Machine-learning estimates, not calculations

[surrogate r2SCAN+rVV10] WN(10-12) (P-6m2)/AgIn5Se8(001) (P-42m) (remark: this method failed a lab check: work of separation): interfacial work of separation = 2.29 J m⁻²
[surrogate r2SCAN+rVV10] FeNi3(100) (Pm-3m)/Cd(0001) (P6_3/mmc): interfacial work of separation = 2.67 J m⁻²